Estimates, from a fitted model

# ML-estimated high-frequency dielectric constant; ML-estimated formation enthalpy [eV/at.]; ML-estimated Vickers hardness H_V [GPa]; ML-estimated bandgap [electron volts]; ML-estimated volume per atom V₀ [Å³ per atom]
FeAgPdBr₄O₁₄ is 4.45, -0.28, 2.93, 2.0, 14.99
MnOs₄P₁₂ is 15.3, -0.50, 12.7, 0.61, 14.79
Pb₀.₃₁In₀.₆₉Te (Fm3̄m, #225) is 14.1, -0.41, 1.12, 0.58, 32.0
FeNiCl₄ is 3.60, -1.11, 1.50, 3.2, 21.3
Mn₀.₃Co₀.₇PS₃ is 6.7, -0.53, 2.71, 2.0, 19.89
InAuSe2 (I-42d) is 9.0, -0.36, 1.00, 0.72, 26.6
SnV4S8 is 12.7, -1.00, 4.68, 0.24, 18.09
Mg₃MnTe₄ (P4̄m2, #115) is 5.3, -0.92, 1.20, 2.9, 32.5
BaHBrO is 3.11, -2.26, 1.13, 5.8, 21.0
Zn₂Ge is 17.8, -0.04, 3.63, 0.71, 17.98
HoN₀.₉₈O₀.₀₂ is 8.8, -1.98, 15.5, 1.9, 14.28
Li0.97Ag0.03I is 3.71, -1.37, 0.316, 5.6, 27.3
Al₀.₆₀₁₆B₀.₀₃₈₄In₀.₁₃Ga₀.₂₃N (P6₃mc, #186) is 4.59, -1.17, 14.5, 4.1, 11.08
SiCd₂ is 17.5, 0.02, 3.05, 0.51, 21.9
PbZr₀.₃₅Ti₀.₆₅O₃ is 5.8, -2.58, 4.63, 3.7, 13.36
In0.3Sn0.7Se is 15.6, -0.48, 0.92, 0.9, 26.5
Na₄PrP₁₂ is 7.6, -0.51, 3.41, 1.6, 22.3
Ti₀.₆Si₀.₄O₂ is 4.14, -3.22, 10.5, 3.6, 11.56
YTm2N3 is 8.4, -2.02, 15.7, 1.7, 14.04
CrGaSe₀.₂S₂.₈ is 6.9, -0.91, 4.27, 1.6, 20.0
Ba4Ti3O10 is 4.71, -3.38, 6.6, 3.4, 14.14
Cu₇Li₃₆O₂₂ is 3.26, -1.85, 4.44, 3.8, 9.37
Al₀.₆₄In₀.₁₃Ga₀.₁₇₂₅B₀.₀₅₇₅N is 4.55, -1.21, 14.8, 4.2, 10.95
Cu₂ZnSnS₀.₃Se₃.₇ is 8.8, -0.49, 2.51, 1.0, 22.8